Surrogate-model predictions

Crystal & Theory & Remark & Result \\
\hline
film of Sc$_2$C(10$\bar{1}$0) [P$\bar{3}$m1] on FePt(101) [P4/mmm] & ML-estimated r2SCAN+rVV10 & - & ideal work of separation (W$_{sep}$) 2.3 J m⁻² \\
film of MnIr(101) [P4/mmm] on K$_2$Se(110) [Fm$\bar{3}$m] & ML-estimated r2SCAN+rVV10 & this method failed a lab check: work of separation & ideal work of separation (W$_{sep}$) 1 J m⁻² \\
P4/nmm SnO(001) on C2/c SrAl4O7(110) & ML-estimated r2SCAN+rVV10 & - & ideal work of separation (W$_{sep}$) 0.6 J m⁻² \\
film of BaAg$_5$(10$\bar{1}$0) [P6/mmm] on SrAl$_4$O$_7$(100) [C2/c] & ML-estimated r2SCAN+rVV10 & this method failed a lab check: work of separation & ideal work of separation (W$_{sep}$) 1 J m⁻² \\
I-4 ZnIn2Se4(100) on P-4m2 AlGaAs2(100) [zincblende (110)] & ML-estimated r2SCAN+rVV10 & - & ideal work of separation (W$_{sep}$) 0.6 J m⁻² \\
film of NbSb$_2$(10$\bar{1}$) [C2/m] on DyH$_2$(111) [Fm$\bar{3}$m] & ML-estimated r2SCAN+rVV10 & - & ideal work of separation (W$_{sep}$) 1.4 J m⁻² \\
film of Mg(0001) [P6$_3$/mmc] on SrMg$_2$Sb$_2$(10$\bar{1}$1) [P$\bar{3}$m1] & ML-estimated r2SCAN+rVV10 & this method failed a lab check: work of separation & ideal work of separation (W$_{sep}$) 0.6 J m⁻² \\
film of SmRh(110) [Pm$\bar{3}$m] on Fe(110) [Im$\bar{3}$m] & ML-estimated r2SCAN+rVV10 & - & ideal work of separation (W$_{sep}$) 3.4 J m⁻² \\
Fm-3m PrH2(110) on Pbam Ru5Si3(110) & ML-estimated r2SCAN+rVV10 & - & ideal work of separation (W$_{sep}$) 3 J m⁻² \\
P63/mmc Zn(0001) on Fm-3m BaO(100) & ML-estimated r2SCAN+rVV10 & this method failed a lab check: work of separation & ideal work of separation (W$_{sep}$) 0.8 J m⁻² \\
Ce(001)/Si-terminated V$_3$Si(111) (A15 structure) interface & ML-estimated r2SCAN+rVV10 & this method has passed no lab check, and failed one on pairs that react & separation work 3.2 J m⁻² \\
film of CaMg$_2$As$_2$(0001) [P$\bar{3}$m1] on Si$_3$N$_4$(0001) [P6$_3$/m] & ML-estimated r2SCAN+rVV10 & - & ideal work of separation (W$_{sep}$) 2.4 J m⁻² \\
film of B$_6$P(0001) [R$\bar{3}$m] on 6H SiC(0001)B & ML-estimated r2SCAN+rVV10 & - & ideal work of separation (W$_{sep}$) 5.3 J m⁻² \\
film of LaBi(100) [Fm$\bar{3}$m] on V$_3$Si(100) [Pm$\bar{3}$n] & ML-estimated r2SCAN+rVV10 & - & ideal work of separation (W$_{sep}$) 2.4 J m⁻² \\
film of Mo$_3$Si(111) [Pm$\bar{3}$n] on TaRu(110) [P4/mmm] & ML-estimated r2SCAN+rVV10 & - & ideal work of separation (W$_{sep}$) 4.7 J m⁻² \\
Cmcm CrB(010) on P-3m1 Ag2F(10-10) & ML-estimated r2SCAN+rVV10 & - & ideal work of separation (W$_{sep}$) 2.9 J m⁻² \\